an ML model of a dielectric-dependent hybrid+SOC gives a β-(AlxGa1−x)2O3 (x = 0.125)/β-AlxIn1−xGaO3 (x = 0.5) heterostructure, strained to β-Al1.25Ga0.75O3 (001) (remark: this method failed a lab check) an electron barrier from the first layer into the second of -0.36 eV.
an ML model of a dielectric-dependent hybrid+SOC gives a β-Ga2O3/β-Al0.25In0.5Ga1.25O3 heterostructure, strained to β-Al1.5In0.5O3 (001) (remark: this method failed a lab check) an electron barrier from the first layer into the second of -0.18 eV.
an ML model of a dielectric-dependent hybrid+SOC predicts that a KxNa1−xSbO3 (x = 0.5)/K0.5Na0.5Ta0.75Nb0.25O3 heterostructure, strained to Ca0.5Pb0.5SnO3 (001) (remark: this method failed a lab check) has an electron barrier from the first layer into the second of 1.86 eV.
an ML model of a dielectric-dependent hybrid+SOC predicts that a KxAg1−xTaO3 (x = 0.5)/KxNa1−xTaO3 (x = 0.5) heterostructure, strained to LaScO3 (001) (remark: this method failed a lab check) has an electron barrier from the first layer into the second of 0.01 eV.
an ML model of a dielectric-dependent hybrid+SOC gives a PbSnxTi1−xO3 (x = 0.75)/YInO3 heterostructure, strained to SrTiO3 (001) (remark: this method failed a lab check) an electron barrier from the first layer into the second of 1.10 eV.
an ML model of a dielectric-dependent hybrid+SOC gives β-AlGaO3/β-Ga2O3 on β-Al1.25Ga0.75O3(010) (remark: this method failed a lab check) an electron barrier from the first layer into the second of -1.18 eV.
an ML model of a dielectric-dependent hybrid+SOC gives a KTaxSb1−xO3 (x = 0.75)/KNbO3 heterostructure, strained to SmScO3 (001) (remark: this method failed a lab check) an electron barrier from the first layer into the second of -0.82 eV.
an ML model of a dielectric-dependent hybrid+SOC gives a SrSnxGe1−xO3 (x = 0.75)/AgTaO3 heterostructure, strained to LSAT (001) (remark: this method failed a lab check) an electron barrier from the first layer into the second of -0.06 eV.
an ML model of a dielectric-dependent hybrid+SOC gives an YScO3/BiAlxY1−xO3 (x = 0.5) heterostructure, strained to SrHf0.75Ti0.25O3 (001) (remark: this method failed a lab check) an electron barrier from the first layer into the second of -2.43 eV.
an ML model of a dielectric-dependent hybrid+SOC predicts that a β-Al0.25In0.25Ga1.5O3/β-(AlxGa1−x)2O3 (x = 0.75) heterostructure, strained to β-Al1.25In0.25Ga0.5O3 (−201) (remark: this method failed a lab check) has an electron barrier from the first layer into the second of 1.14 eV.
an ML model of a dielectric-dependent hybrid+SOC gives KNbO3/AgSbO3 on KSbO3(001) (remark: this method failed a lab check) an electron barrier from the first layer into the second of -1.42 eV.
an ML model of a dielectric-dependent hybrid+SOC gives a NaSbO3/CaHfxSn1−xO3 (x = 0.25) heterostructure, strained to PbGeO3 (001) (remark: this method failed a lab check) an electron barrier from the first layer into the second of 2.41 eV.